A fitted model's guesses for possibly hypothetical materials.

We ran ML-r2SCAN+U on UNiO5 (Pbcm, no. 57) and found that its vibrational contribution to the free energy at 600 K is -52 meV atom⁻¹.

When Li2TaNbO6 (R3) is calculated with ML-r²SCAN, the vibrational contribution to the free energy at 600 K is -34 meV atom⁻¹.

We ran ML-r²SCAN on Mg3Tl4N9ClO22 (R3) and found that its vibrational contribution to the free energy at 600 K is -55 meV atom⁻¹.

When Pb2UO2(VO4)2 (P1, no. 1) is calculated with ML-r²SCAN, the vibrational contribution to the free energy at 600 K is -85 meV atom⁻¹.